Formula; Symmetry; Case; Functional; Remark; Result
orthorhombic barium thulium oxide (BaTm₂O₄); Pnma; Hᵢ defect; an ML model of the study of a defect (r2SCAN, against HSE06's band edges); further charges may be stable; defect formation energy (DFE) with EF at the center of the band gap, under defect-favoring growth conditions 0.66 eV
Sc2TeS2; Immm; N on S's site, in the growth that favours it most; ML-r2SCAN+rVV10 with HSE06 band edges; further charges may be stable; formation energy for EF in the middle of the band gap 1.03 eV
monoclinic yttrium tantalum nitride (YTa₃N₆); P2₁/m; Hᵢ defect; an ML model of the study of a defect (r2SCAN, against HSE06's band edges); further charges may be stable; defect formation energy (DFE) with EF at the center of the band gap, under defect-favoring growth conditions 0.21 eV
triclinic BaGe₂O₅ (barium digermanate); P1̄; B_Ge defect, in the growth that favours it most; ML-r2SCAN with HSE06 band edges; further charges may be stable; formation energy for EF in the middle of the band gap 1.39 eV
orthorhombic Cd₂ZnTe₂Se; Cmc2₁; V_Te defect, in the growth that favours it most; ML-r2SCAN+rVV10 with HSE06 band edges; further charges may be stable; formation energy for EF in the middle of the band gap 1.69 eV
hexagonal bismuth copper oxide (BiCuO₂); P6₃/mmc; Cl_O defect, in the growth that favours it most; ML-r2SCAN with HSE06 band edges; further charges may be stable; formation energy for EF in the middle of the band gap 1.79 eV
monoclinic barium strontium arsenide (Ba₂Sr₃As₄); P2₁/c; Se_As defect, in the growth that favours it most; ML-r2SCAN+rVV10 with HSE06 band edges; further charges may be stable; formation energy for EF in the middle of the band gap 0.25 eV
rhombohedral strontium nickel fluoride (SrNiF₆); R3̄m; O_F defect, in the growth that favours it most; ML-r2SCAN with HSE06 band edges; further charges may be stable; formation energy for EF in the middle of the band gap 2.92 eV
trigonal Ge₃TeSe₂; P3m1; Ga_Ge defect, in the growth that favours it most; ML-r2SCAN+rVV10 with HSE06 band edges; further charges may be stable; formation energy for EF in the middle of the band gap 0.52 eV
monoclinic calcium rhodium niobium oxide (Ca₂RhNbO₆); P2₁/c; N_O defect; an ML model of the study of a defect (r2SCAN, against HSE06's band edges); further charges may be stable; defect formation energy (DFE) with EF at the center of the band gap, under defect-favoring growth conditions 3.42 eV
monoclinic Sr₂Bi₂O₂Se₃; C2/m; C_O defect, in the growth that favours it most; ML-r2SCAN with HSE06 band edges; further charges may be stable; formation energy for EF in the middle of the band gap 5.38 eV
tetragonal CuInTeS₄; I4̄; V_S defect, in the growth that favours it most; ML-r2SCAN with HSE06 band edges; further charges may be stable; formation energy for EF in the middle of the band gap 1.10 eV
monoclinic Cu₆Zn₃Sn₃Se₄S₈; Cm; Al_Sn defect, in the growth that favours it most; ML-r2SCAN with HSE06 band edges; further charges may be stable; formation energy for EF in the middle of the band gap 0.36 eV
monoclinic calcium silver hafnium oxide (CaAg₂HfO₄); P2; substitutional vanadium impurity at the calcium site; an ML model of the study of a defect (r2SCAN, against HSE06's band edges); further charges may be stable; defect formation energy (DFE) with EF at the center of the band gap, under defect-favoring growth conditions 2.46 eV
monoclinic SrAl₄O₇ (strontium dialuminate); C2/c; Ni_Al defect; an ML model of the study of a defect (r2SCAN, against HSE06's band edges); further charges may be stable; defect formation energy (DFE) with EF at the center of the band gap, under defect-favoring growth conditions 1.12 eV
monoclinic Y₂OS₂; P2₁/c; Zr_Y defect, in the growth that favours it most; ML-r2SCAN with HSE06 band edges; further charges may be stable; formation energy for EF in the middle of the band gap -0.11 eV